A fitted model's guesses for materials that may not exist.

BaCa(BO3)F (Cm)
functional: ML-r²SCAN
high-frequency relative permittivity: 2.8

Al₂Na₃F₉ (C2/c)
functional: ML-HSE
high-frequency relative permittivity: 1.9

YBr3 (C2/m)
functional: ML-HSE
high-frequency relative permittivity: 3.2

SbSiS₃ (R3̄)
functional: ML-r2SCAN and r2SCAN+rVV10
high-frequency relative permittivity: 9

RbPTeO₅ (P1̄)
functional: ML-HSE
high-frequency relative permittivity: 2.9

NbTa₂Ba₆N₉ (Cmcm)
functional: ML-r2SCAN and HSE06
high-frequency relative permittivity: 5.4

SiTe₂ (R3)
functional: ML-HSEsol
high-frequency relative permittivity: 7.0

Sn₃Zn₇BiLiO₁₆ (P2)
functional: ML-r²SCAN
r2SCAN-calculated ε_inf: 4.5

SrTi₄V₆O₂₄ (R3̄)
functional: ML-HSE
high-frequency relative permittivity: 4.2

Ga₂GeS (I4̄2d)
functional: ML-HSE
high-frequency relative permittivity: 10

Cs4Li4Ru3Cl18 (P21)
functional: ML-HSE
high-frequency relative permittivity: 3.3

AgCdAlTe3 (Cm)
functional: ML-r2SCAN and r2SCAN+rVV10
high-frequency relative permittivity: 7.7

CsAsF₆ (R3̄)
functional: ML-HSE
high-frequency relative permittivity: 1.9

Ti₂ZnRaO₆ (I4mm)
functional: ML-HSE
high-frequency relative permittivity: 4.3

Sn₃O₃N₂ (Cmc2₁)
functional: ML-HSE
high-frequency relative permittivity: 4.6

BiAlO3 (Pnma)
functional: ML-HSE
high-frequency relative permittivity: 5.5